ML-HSE predicts that Sc₁₀Si₄Ni₆Hg₅ [No. 57] has a predicted band gap of 0.0 eV.
ML-HSE gives Zn₄Ba₃Si₄B₄O₂₁ [No. 4] a predicted band gap of 5.9 eV.
ML-HSE gives NaRb2InCl6 [P21/c] a predicted band gap of 5.1 eV.
ML-HSE gives CsIBr4 [I4/mcm] a predicted band gap of 2.9 eV.
ML-HSE gives lithium iron indium oxide (Li₂FeInO₄) [No. 119] a predicted band gap of 3.5 eV.
ML-QSGW predicts that Ca2HgZnSe4 [Cmcm] has a predicted band gap of 2.9 eV.
ML-HSE gives Mg₁₂TaGe₇Ir₄ [No. 26] a predicted band gap of 0.0 eV.
ML-HSE gives La3As2Cl2 [R-3m] a predicted band gap of 0.0 eV.
ML-HSE gives MgNa₅SbTe₂ [No. 44] a predicted band gap of 1.8 eV.
ML-HSE predicts that sodium technetium arsenide (NaTcAs) [No. 164] has a predicted band gap of 0.0 eV.
ML-HSE predicts that Na2Ba2Ca2Sn3Ge4S16 [I-42d] has a predicted band gap of 3.0 eV.
ML-HSE06+D3 gives scandium indium aluminum sulfide (ScInAl₂S₆) [No. 160] a predicted band gap of 2.5 eV.
ML-HSE predicts that Ag₂CsGe₃F₉ [No. 7] has a predicted band gap of 4.4 eV.
ML-HSE gives Hg₂GeTe₄ [No. 227] a predicted band gap of 0.0 eV.
ML-HSE predicts that SnSb₃Te₈ [No. 2] has a predicted band gap of 0.0 eV.
ML-HSE gives thallium rhenium bromide (TlReBr₆) [No. 15] a predicted band gap of 0.4 eV.